amorphous Ni39Ir35Al8Ba18
functional: ML-r²SCAN
remark: a learned potential made the glass
ρ: 10.53 g/cm^3

glassy (SiO2)0.688(MgO)0.271(Al2O3)0.042
functional: ML-r²SCAN
remark: a learned potential made the glass
DC dielectric constant: 5.58

junction between cadmium sulfide and GaAs0.4375P0.5625 on a (001) GaAs0.875Sb0.125 substrate
functional: ML-HSE06 + spin-orbit coupling
remark: this method failed a lab check
electron barrier from CdS into GaAs0.4375P0.5625: 0.76 eV

monoclinic Y5Te4Se4 (C2/m)
functional: ML-r²SCAN
shear modulus G: 19.7 GPa

tetragonal MgCGa2 (P4/mmm)
functional: ML-r²SCAN
heat of formation: 0.12 eV/atom

ScPt on top of gallium antimonide (110)
functional: ML-r²SCAN
interfacial energy γ: 0.39 J m⁻²

Dy4Se3 (R-3m)
functional: ML-r²SCAN
electrical resistivity at 300 K: 76 micro-ohm cm

vanadium ditelluride/1L-BiOBr junction
functional: ML-r2SCAN+rVV10
rigid work of separation: 0.23 J m⁻²

CuGaCrO4 (P31m)
functional: ML-r2SCAN+U
hole effective mass m_h*: 4.6 mₑ

face-centered cubic gold (100)/monoclinic hafnium triselenide (001) Schottky contact
functional: ML-r2SCAN+rVV10 with HSE06 band edges
remark: this method failed a lab check
n-type Schottky barrier height: 0.18 eV

glassy Ga12Ge46As11S31
functional: ML-r2SCAN+D3
remark: a learned potential made the glass
ΔE_f: -0.17 eV/atom

tetragonal LaRu2B2 (I4/mmm), (101)-oriented surface
functional: ML-r²SCAN
surface energy per unit area: 2.05 J m⁻²

tetragonal LaRuSb2 (P4/nmm), (Sb_Ru + Ru_Sb) defect complex, charge: 0
functional: ML-r²SCAN
defect formation energy E_form of a closely spaced antisite pair: 2.98 eV

rhombohedral BaAu9Bi2 (R-3m)
functional: ML-r²SCAN
ħω_p: 3.46 eV

monolayer WSi2N4 on Pd(110)
functional: ML-r2SCAN+rVV10 with HSE06 band edges
remark: this method failed a lab check
n-type Schottky barrier height: 1.00 eV

tetragonal NiPt4Zn5 (P4/mmm), (100)-oriented surface
functional: ML-r²SCAN
surface energy per unit area: 1.82 J m⁻²

cubic MnLa4Cu3 (Im-3m)
functional: ML-r²SCAN
shear modulus G: 20.9 GPa

orthorhombic BaPaIr (Pnma), (001)-oriented surface
functional: ML-r²SCAN
work function Φ: 2.31 eV

cubic Mg6Pd16Si7 (Fm-3m)
functional: ML-r2SCAN+rVV10
B_0: 150 GPa

triclinic C22H34O4 (P-1), (110)-oriented surface
functional: ML-r2SCAN+rVV10
IP: 5.23 eV

tetragonal LiU2Al3Ir3 (I-42m), (102)-oriented surface
functional: an ML model of the study of adsorption in HSE06 (starting from r2SCAN's structures)
E_ads(H) from HSE06: -0.78 eV

LiW6CCl18 (P1)
functional: ML-r2SCAN+U+rVV10
estimated band gap: 1.13 eV

Li3Nb4VO12 (P1), (101) surface
functional: ML-r²SCAN
surface energy per unit area: 1.08 J m⁻²

tetragonal Ti3Ge (P42/n), (101)-oriented surface
functional: ML-r2SCAN+rVV10
surface energy per unit area: 2.16 J m⁻²